Estimates, from a fitted model

For each compound: ML-estimated band gap energy [eV]; ML-estimated optical dielectric constant; ML-estimated formation energy [eV/atom]; ML-estimated Debye temperature Θ_D [K]
GdLiCs₂Cl₆: 6.2, 2.84, -2.48, 193
CCdCl₀.₂F₀.₈O₃Rb: 5.0, 2.52, -1.90, 294
Fe₀.₁Os₀.₉P₄: 0.42, 14.9, -0.46, 547
KRbP₂Se₈: 2.3, 5.2, -0.54, 154
Ag1.001Al4.386Te8.0962Rh0.5168 (P-42m): 1.1, 7.8, -0.52, 193
Ag₃Lu₂Dy₆PSe₁₆: 1.6, 7.9, -1.49, 215
NbSb₂Te₅: 0.36, 33.6, -0.26, 171
Si₃P₀.₂N₃.₈ (P31c): 5.3, 4.19, -1.20, 941
BiBaBrO₂ (I4/mmm): 3.5, 4.11, -2.11, 188
Mg₅B₃I₀.₂₈Br₀.₇₂O₉: 5.9, 2.71, -2.87, 587
K₂Hg₃Sn₁.₈Ge₀.₂S₈: 2.5, 5.3, -0.64, 162
Rb₀.₁Cs₁.₉TeSe₂: 1.3, 5.4, -0.96, 134
PbTlKSe₃: 1.2, 8.1, -0.60, 133
Na₀.₉₂Cs₀.₀₈CoO₂: 1.6, 5.0, -1.58, 583
Sr0.34La0.66FeO2.934: 2.2, 5.4, -2.73, 471
Ga₀.₉In₀.₁P: 2.2, 9.1, -0.50, 420
Co₂Ir₀.₀₅Si₀.₉₅O₄: 3.6, 3.57, -2.05, 532
TaKSe₂O₇: 4.5, 3.50, -1.83, 277
Cd₁.₈Hg₀.₂SeTe: 1.1, 7.2, -0.56, 165
CdZn₂Se₂S: 2.5, 5.7, -0.86, 249
AgGa₂Y₃Ge₂Te₈: 0.70, 11.8, -0.87, 208
DySbTeI4: 1.4, 7.5, -0.91, 124
KInSn₂O₀.₃S₅.₇: 2.3, 5.3, -0.80, 207
Rb9Na2Be2Sb5: 1.1, 5.6, -0.45, 143